Neither calculated nor measured, every value below is a machine-learned model's estimate of what the named method would find. Some random noise has been added.

System: a single In atom replacing Si and Na on the Ge sublattice on neighbouring sites in SiGe (F-43m); functional: surrogate HSE06; complex binding energy (sum of the two neutral formation energies minus that of the neutral pair): 1.14 eV.
Q: What is the surrogate r2SCAN relaxed interfacial work of separation for Ta(110) deposited over Si at a dose of 6.2e14 cm^-2 on AlN(11-20) (wurtzite structure) (remark: not checked against measurements)? A: 1.8 J/m².
If surrogate HSE06 is used for a monovacancy with three Bi and one B substituted in its first shell in Ge, the resulting total association energy (energy released when the vacancy and all dopants come together, all species neutral) is about 5.11 eV.
When an overlayer of NiAl(110) on WB(112) (α-MoB structure) with B at an areal density of 6.9 nm^-2 at the buried interface (remark: not checked against measurements) is treated with surrogate r2SCAN, the interfacial work of separation (both surfaces relaxed, impurity retained by the one that binds it more strongly) is 2.9 J/m².
Property: incremental interstitial binding energy; system: Ta at an interstitial site held at the In2V cluster in Si (remark: all defects neutral); surrogate HSE06 value: about 2.18 eV.
The surrogate HSE06 data give the pair binding energy (energy of the isolated neutral defects minus that of the neutral pair) for SiGe, ordered as zinc blende (the real alloy is random) containing interstitial Zr and one vanadium atom in place of a host Ge atom as nearest neighbours as about 1.9 eV.
